Machine-learning estimates, not calculations

{"formula": "TiO2", "sg": "I41/amd", "case": "P migration by the interstitial mechanism, anatase, charge +1", "xc": "ML-estimated HSE06 hybrid DFT", "migration barrier [eV]": 1.45}
{"formula": "3C-silicon carbide", "sg": "F-43m", "case": "Ti–vacancy pair moving on the Si sublattice, q=-2", "xc": "estimated HSE06 hybrid DFT", "migration barrier [eV]": 4.17}
{"formula": "GaP", "sg": "F-43m", "case": "Te migration by the interstitial mechanism, zinc-blende, charge 0", "xc": "ML-r2SCAN meta-GGA", "migration barrier [eV]": 0.99}
{"formula": "rutile tin dioxide", "sg": "P4_2/mnm", "case": "C_i diffusion, q=-2", "xc": "estimated r2SCAN meta-GGA", "migration barrier [eV]": 1.49}
{"formula": "tetragonal zirconia", "sg": "P4_2/nmc", "case": "W_i diffusion, q=+4", "xc": "ML-predicted HSE06 hybrid DFT", "migration barrier [eV]": 2.26}
{"formula": "aluminum nitride", "case": "Mn_i diffusion, q=+2", "xc": "surrogate r2SCAN meta-GGA", "migration barrier [eV]": 2.08}